| crystal | symmetry | theory | energy separation between the two highest valence bands [eV] |
|---|---|---|---|
| Br6 Cs1 K3 Na1 Rh1 | No. 2 | ML-r²SCAN+rVV10 | 0.015 |